Estimates, from a fitted model

# ML-estimated highest phonon frequency [cm⁻¹]; ML-estimated Debye temperature [K]; ML-estimated enthalpy of formation [eV per atom]; ML-estimated bulk modulus B [GPa]
La$_3$Mn$_3$SiGe$_3$ | 323 294 -0.69 79
HgFe$_2$Se$_3$ | 274 173 -0.33 34.3
RbCdCO3I | 1480 193 -1.56 29.5
HoCrS$_3$ (No. 185) | 374 349 -1.62 94
Se$_{0.4}$S$_{0.6}$Cl$_4$ | 607 149 -0.36 8.9
SC$_7$H$_6$N$_5$ | 3382 245 0.18 10.1
As$_4$SrTa$_2$ | 270 242 -0.70 80
AgS0.75Se0.25 | 336 162 -0.13 46.9